Estimates, from a fitted model

For each compound: ML-estimated bandgap [eV]; ML-estimated H_V [GPa]; ML-estimated Debye temperature Θ_D [K]
YbNa<sub>6</sub>B<sub>3</sub>O<sub>9</sub> (P2<sub>1</sub>/c, no. 14): 3.6 5.2 449
Sn<sub>0.19</sub>Ca<sub>0.81</sub>Se: 2.1 2.32 280
Y<sub>0.1</sub>In<sub>6.9</sub>GaO<sub>12</sub>: 3.6 9.3 434
AgNb<sub>3</sub>Ca<sub>2</sub>O<sub>10</sub>: 3.3 6.6 436
ordered MgTe<sub>0.5</sub>S<sub>0.5</sub>: 3.6 1.54 251
ON<sub>3</sub>: 4.2 1.15 206
Sr2Ru0.8Zr0.2O5: 1.3 6.4 388
Cs<sub>2</sub>GeBr<sub>6</sub> (Fm-3m, no. 225): 2.4 0.84 120
K0.95Rb0.05F: 10.3 0.309 319
sodium tetrachlorozincate: 5.9 0.60 238
NdYO3: 5.4 7.4 445
Ba3BiI3O3: 3.1 1.73 151
NaSb<sub>0.96</sub>Bi<sub>0.04</sub>: 0.77 1.12 180
BaCaGeS4: 3.4 2.30 250
BiBSb<sub>2</sub>O<sub>8</sub>: 3.0 7.1 378
InEuO<sub>3</sub>: 3.2 9.1 405